Surrogate-model predictions

With ML-estimated HSE06, we obtain for Ag on Hf's site next to interstitial Co in monoclinic HfO2 (remark: shallow levels aren't counted) a -2/-3 thermodynamic level (from VBM) of 4.71 eV.